amorphous Bi24W6Te31Sb39 / ML-r²SCAN with HSE06's shift (remark: a learned potential made the glass; this method failed a lab check) / predicted Eg (Tauc): 0.61 eV
melt-quenched amorphous GaGeTeSe (atomic ratio Ga:Ge:Te:Se = 30:10:4:56) / ML-r2SCAN meta-GGA (remark: a learned potential made the glass) / DC dielectric constant: 12.2
Al(111) (Fm-3m) on top of KNdTe2(0001) (R-3m) / ML-r²SCAN+rVV10 (remark: this method failed a lab check) / work of separation (WoS): 0.26 J/m²
VCuMoO6 (P21), at 300 K / ML-r2SCAN meta-GGA / lattice thermal conductivity κ_pure of isotopically pure material: 2.21 W/mK
CoHf on amorphous HfO2 / ML-r2SCAN meta-GGA (remark: a learned potential made the glass) / unrelaxed Wad: 3.55 J/m²
TiN(001) deposited on Mo-terminated Mo3Si(001) (A15 type) / ML-r²SCAN+rVV10 (remark: this method failed a lab check) / interfacial cleavage energy: 2.33 J/m²
Y3Zn2Al4(100) surface (C2/m) / ML-r2SCAN meta-GGA / surface energy σ: 1.39 J/m²
YP(100) (Fm-3m) on top of MgCN2(01-12) (R-3m), lattice match 2 / ML-r²SCAN+rVV10 (remark: this method failed a lab check) / work of separation (WoS): 0.54 J/m²
TlP3O8 (P2_1/m) / ML-r2SCAN meta-GGA / effective mass (holes): 4.5 mₑ
Y3Al2Fe3Ni6Ge7 (P6/mmm), (0001) surface / ML-r²SCAN+rVV10 / E_vac − EF: 4.61 eV
SrNiO2 (P-1) / ML-r2SCAN meta-GGA / effective mass (holes): 3.05 mₑ
In0.25Al0.625Ga0.125Sb/AlSb on GaSb(001) / ML-HSE06+SOC (remark: this method failed a lab check) / valence band lineup (In0.25Al0.625Ga0.125Sb measured from AlSb): 0.26 eV
CrFe (R-3m), neutral missing chromium atom, Cr-rich regime / ML-r²SCAN+rVV10 / ΔEf: 1.88 eV
Bi2MoO6(100) (Pca2_1) on RuGa2(111) (Fddd) / ML-r²SCAN+rVV10 with HSE06 band edges / valence band lineup (Bi2MoO6 measured from RuGa2): -3.16 eV
tellurium dioxide (TeO2) (C2), (100) surface / ML-r²SCAN+D4 / VBM depth below vacuum: 6.28 eV
Zr2TiGeO8 (I-42m) / ML-r2SCAN meta-GGA / static dielectric constant κ: 24.6
Na2O(110) (Fm-3m) on top of SiGe(110) (F-43m), lattice match 2 / ML-r²SCAN+rVV10 (remark: this method failed a lab check) / work of separation (WoS): 2.01 J/m²
melt-quenched amorphous Sn27.3Mg9.1O63.6 / ML-r²SCAN+rVV10 (remark: a learned potential made the glass) / mass per unit volume: 5.99 g/cm3
ScIr on CdZnTe2(110) / ML-r²SCAN with HSE06 band edges (remark: this method failed a lab check) / Schottky barrier height for electrons: 0.40 eV
C4H2CuN2O2 (C2/c) / ML-r2SCAN meta-GGA / static dielectric constant κ: 5.29
Ba2SnPd (P4/mmm) / ML-r2SCAN meta-GGA / modulus of rigidity: 15.3 GPa
C28H28Cu2Cl2N6S2(01-1) surface (P-1), from the bulk band edges / ML-r²SCAN+rVV10 / VBM depth below vacuum: 4.79 eV
V2Ga5 contact to Ge(110) / ML-r²SCAN with HSE06 band edges (remark: this method failed a lab check) / Schottky barrier height for electrons: 0.60 eV
Cs2HgO2(001) surface (I4/mmm), from the bulk band edges / ML-HSE06 hybrid DFT / VBM depth below vacuum: 3.60 eV
melt-quenched amorphous SiN:H (28 at.% Si, 66 at.% N and 6 at.% H, 2.577 g/cm3) / ML-r²SCAN+rVV10 (remark: a learned potential made the glass) / Young's modulus E: 201 GPa
a-MoIrHf (atomic ratio Mo:Ir:Hf = 72:19:9) / ML-r2SCAN meta-GGA (remark: a learned potential made the glass) / mass per unit volume: 12.43 g/cm3
La2Co2Cu (Immm) / ML-r2SCAN meta-GGA / bulk modulus K: 66 GPa
ordered ZnSe0.75S0.25 (R3m), carbon interstitial / an ML model of the study of a defect (r²SCAN, against HSE06's band edges) (remark: further charges may be stable) / E_f(defect) at EF = (EV + EC)/2 for the most favorable chemical potentials: 5.05 eV
iridium containing dissolved boron at 600 kelvin / ML-r2SCAN meta-GGA / ΔG_seg (bulk → GB): -1.67 eV
a-ZrO2 with a crystalline TiZrC2 overlayer, with 7 interfacial O atoms per nm² / ML-r2SCAN meta-GGA (remark: a learned potential made the glass) / unrelaxed Wad: 3.27 J/m²
LaRh3 (P6_3/mmc) / ML-HSE06 hybrid DFT / predicted bandgap: 0.00 eV
Mg4Ir7Sb6 (Im-3m), antimony vacancy diffusion, path: the easiest / ML-r²SCAN on a learned potential's paths / migration barrier: 1.84 eV